Estimates, from a fitted model

# ML-estimated highest optical phonon frequency [meV]; ML-estimated characteristic Debye temperature [K]
InGeTe (R-3m) | 31.3 183
CrGeO3 | 95.9 528
SnP6H8Cl6O17 | 313 275
Ba3FeP2O9 | 135 361
NbAg3O8 | 96.0 301
Ba2Mn2P2O | 59.1 279
Nb4CrFe10O24 | 101 493
Sr0.5Sb0.5O2 | 98.5 426
Na3NiO2 | 64.7 376
Na2.7Ni0.3Sb | 26.7 238
NaP(GeO3)2 | 136 421
TiFeBi0.86Sm0.14PbO6 | 88.1 328
Pd0.7Cu0.3F2 | 64.5 270
SiNCl | 127 410
RbCa2IO6 | 90.4 368
Gd2Al2Sb2Pt2O13 | 97.1 445
KDyTe2 | 18.7 186
Cs6Sc3VS10 | 56.1 194
IBr3 | 30.0 111
Li0.1GaSe0.9 (P63/mmc) | 44.2 231
KSeNO | 160 191
TlSb3C3Cl4 | 152 140
Ge16H8Br2O2F2 | 220 210
RbH5Sn5 | 176 190
K3Y2F9 | 58.2 334
Rb0.1Mn0.75In0.25O2 | 92.5 423
HfNF | 88.0 416
NdTi4O3 | 61.3 485
Zn2GeS4 | 49.7 317
YMoN3 | 117 421
Cs3Ti2Br3F26 | 83.6 177
Cs4Ba9Ge3Pt2Br18 | 27.2 149